La3Mg on amorphous Al2O3 with 7 O/nm² between them was studied in ML-r2SCAN (remark: a learned potential made the glass), where its work of separation with slabs frozen at the interface geometry equals 2.76 J/m^2.

Ta3Co on amorphous HfO2 with 7 O/nm² between them was studied in ML-r2SCAN (remark: a learned potential made the glass), where its work of separation with slabs frozen at the interface geometry equals 3.03 J/m^2.

Within ML-r2SCAN, crystalline HfWN2 on an amorphous HfO2 substrate (remark: a learned potential made the glass) is found to have a work of separation with slabs frozen at the interface geometry of 1.46 J/m^2.

largely disordered Au3Al on an amorphous Al2O3 substrate, with 7 interfacial O atoms per nm² was studied in ML-r2SCAN (remark: a learned potential made the glass), where its work of separation with slabs frozen at the interface geometry equals 3.83 J/m^2.

crystalline SrRuN2 on an amorphous HfO2 substrate, with 7 interfacial O atoms per nm² was studied in ML-r2SCAN (remark: a learned potential made the glass), where its work of separation with slabs frozen at the interface geometry equals 3.12 J/m^2.

Within ML-r2SCAN, crystalline TaMo on an amorphous HfO2 substrate (remark: a learned potential made the glass) is found to have a work of separation with slabs frozen at the interface geometry of 2.89 J/m^2.

Within ML-r2SCAN, largely disordered IrLu on amorphous Al2O3 (remark: a learned potential made the glass) is found to have a work of separation with slabs frozen at the interface geometry of 4.15 J/m^2.

crystalline Nb3Pt on an amorphous HfO2 substrate was studied in ML-r2SCAN (remark: a learned potential made the glass), where its work of separation with slabs frozen at the interface geometry equals 3.28 J/m^2.

Within ML-r2SCAN, crystalline MoTaC2 on an amorphous SiO2 substrate (remark: a learned potential made the glass) is found to have a work of separation with slabs frozen at the interface geometry of 0.76 J/m^2.

Within ML-r2SCAN, Ti3Pb on an amorphous HfO2 substrate (remark: a learned potential made the glass) is found to have a work of separation with slabs frozen at the interface geometry of 2.26 J/m^2.

Cr3Bi on an amorphous SiO2 substrate was studied in ML-r2SCAN (remark: a learned potential made the glass), where its work of separation with slabs frozen at the interface geometry equals 0.05 J/m^2.

Within ML-r2SCAN, crystalline V3Ti on an amorphous HfO2 substrate, with 2 interfacial O atoms per nm² (remark: a learned potential made the glass) is found to have a work of separation with slabs frozen at the interface geometry of 3.90 J/m^2.

Within ML-r2SCAN, BaGa on an amorphous ZrO2 substrate (remark: a learned potential made the glass) is found to have a work of separation with slabs frozen at the interface geometry of 2.39 J/m^2.

Within ML-r2SCAN, crystalline TaZr on an amorphous ZrO2 substrate (remark: a learned potential made the glass) is found to have a work of separation with slabs frozen at the interface geometry of 4.05 J/m^2.

Within ML-r2SCAN, crystalline Zr3MoC4 on an amorphous HfO2 substrate (remark: a learned potential made the glass) is found to have a work of separation with slabs frozen at the interface geometry of 1.80 J/m^2.

Within ML-r2SCAN, Cd3Mg on an amorphous SiO2 substrate (remark: a learned potential made the glass) is found to have a work of separation with slabs frozen at the interface geometry of 0.46 J/m^2.